These calculated values have been blurred a little, so none is exact.

The short answer is that the approximate HSE06 E<sub>mig</sub> within the (0 0 1) plane for the nickel–vacancy pair moving on the beryllium sublattice in wurtzite beryllium oxide (q=-2, unpaired electrons: 2) is 1.50 eV.
What does approximate r²SCAN give for the pairing energy (isolated defects minus complex) for (Ba<sub>Hf</sub>–Ba<sub>Hf</sub>) (q = -4) from Ba<sub>Hf</sub> (q = -2) + Ba<sub>Hf</sub> (q = -2) of the barium-barium pair (Ba<sub>Hf</sub>–Ba<sub>Hf</sub>) in monoclinic hafnium oxide? about 0.47 eV.
Note on Zn<sub>0.375</sub>Mg<sub>0.625</sub>S<sub>0.75</sub>Se<sub>0.25</sub>/Ge (substrate: GaAs(110)) (remark: this method failed a lab check: barrier for electrons): conduction band lineup (Ge measured from Zn<sub>0.375</sub>Mg<sub>0.625</sub>S<sub>0.75</sub>Se<sub>0.25</sub>) with approximate HSE06+SOC is about -0.3 eV.
Result for a MoSTe/WS<sub>2</sub> van der Waals heterostructure, approximate r2SCAN+rVV10 with HSE06 band edges level, conduction band lineup (MoSTe measured from WS<sub>2</sub>): about 0.56 eV.
Using approximate r²SCAN, we find that the three-dimensional diffusion barrier (upper limit) for Au<sub>i</sub> migration in wurtzite beryllium oxide (q=+1) is 1.80 eV.
Note that the approximate r²SCAN E<sub>mig</sub> within the (0 0 1) plane for Cl<sub>i</sub> migration in hexagonal boron nitride (q=-1) is about 0.1 eV.
For the C-doped Ru (21-30) GB (substitutional, loose site), the segregation energy per defect expected from approximate r²SCAN is 0.65 eV.
